compound & symmetry & case & method & remark & result \\
\hline
Co2Ga2Sn & P-3m1 & - & ML-r2SCAN meta-GGA & - & E$_{form}$ -0.04 eV atom⁻¹ \\
rhombohedral yttrium nitride & #160 & - & ML-HSE06 hybrid DFT & - & predicted VBM–CBM gap 1.69 eV \\
orthorhombic BaLu$_2$O$_4$(111) surface & #63 & - & ML-r2SCAN meta-GGA & - & surface energy 1.01 J/m^2 \\
ScTi2Mo & C2/m & - & ML-DFT (PBEsol) & - & predicted VBM–CBM gap 0.00 eV \\
tetragonal BaTe$_3$(100)/trigonal AgScSe$_2$(10$\bar{1}$0) junction & - & - & ML-r2SCAN+rVV10 with HSE06 band edges & - & ΔE$_v$ (BaTe$_3$ relative to AgScSe$_2$) -0.38 eV \\
Pd(001) on B-ended VB2(0001) (aluminium diboride structure) & - & - & ML-r2SCAN+rVV10 & this method failed a lab check & interfacial cleavage energy 4.21 J/m^2 \\
crystalline NiRh on amorphous HfO2 with 7 O/nm² between them & - & - & ML-r2SCAN meta-GGA & a learned potential made the glass & unrelaxed work of separation 1.87 J/m^2 \\
Mg2Pt & I4/mmm & Mg migration by the vacancy mechanism, path: the easiest & ML-r2SCAN on a learned potential's paths & - & E$_{mig}$ 0.55 eV \\